Neural-network predictions for possibly hypothetical materials (not simulated directly).

Q: What does ML-DFT (r2SCAN) give for Ni2O6SbSc [#146]?
A: The mean atomic volume is 10.7 Å^3/atom.

Task: estimate the ML-DFT (PBEsol) result for Nb6Hf2N7 [P-3m1].
Answer: mean atomic volume 11.3 Å^3/atom